Estimated by a model fitted to DFT

According to estimated r2SCAN+rVV10, CaS (100) on top of rhombohedral InSe (0001) has a work of separation per unit area of 0.26 J m⁻².
At the estimated r2SCAN+rVV10 level, Cu (001) on top of LaInO3 (010) (orthorhombic perovskite type) (remark: this method failed a lab check: a work of adhesion's change between two substrates) shows an interface separation energy of 2.13 J m⁻².
According to estimated r2SCAN+rVV10, P-62m Pt2Ge(10-11) on Pm-3m MgPd(100) has a work of separation per unit area of 3.08 J m⁻².
According to estimated r2SCAN+rVV10, BaPd (010) on top of WB2 (0001) has a work of separation per unit area of 1.73 J m⁻².